These calculated values have been blurred a little, so none is exact.

For a ZrNBr/BiClTe heterobilayer (remark: this method failed a lab check: barrier for holes), the approximate r2SCAN+rVV10 with HSE06 band edges band offset VBM(BiClTe) − VBM(ZrNBr) is 0.81 eV.
Approximate HSE06 hybrid DFT metastable E_c − ε(+2/+1) for the F-S pair (F_O–S_O) in β-Ga2O3 (#12): 3.34 eV.
Approximate HSE06+SOC puts the band offset VBM(In0.625Al0.375As0.75P0.25) − VBM(InAs0.0625P0.9375) for In0.625Al0.375As0.75P0.25/InAs0.0625P0.9375 on In0.4375Al0.5625As(001) at about 0.1 eV.
Method: approximate r2SCAN meta-GGA; property: highest saddle-point energy for solute jumps; structure: diffusion of Y-site Fe via Y vacancies in bixbyite Y2O3 (q = -3, unpaired electrons: 5); value: about 2.29 eV.
The approximate r2SCAN+rVV10 result for the work of separation (WoS) of In(101) bonded to polar orthorhombic hafnia-structured ZrO2(210) (remark: this method failed a lab check: a work of adhesion's change between two substrates) is 0.5 J m-2.
With the approximate HSE06 hybrid DFT functional, the impurity transfer energy from bulk InP to bulk In0.5Ga0.5As for Be substituting for Ga or In at the In0.5Ga0.5As/InP(001) interface (1.43·10¹⁴ at./cm²) works out to -0.4 eV.
Next is a La-on-Zr substitution in monoclinic ZrO2 (#14) (remark: the host may rearrange around La_Zr(+1)), where approximate r2SCAN meta-GGA puts the ε(+1/0) − E_v at about 0.01 eV.
With exchange and correlation described by approximate r2SCAN+rVV10 with HSE06 band edges, the p-type Schottky barrier for a Ti(10-10) [P63/mmc]/PbS(100) [Fm-3m] stack (remark: this method failed a lab check: a barrier's change between two metals on one substrate) is about 1.0 eV.
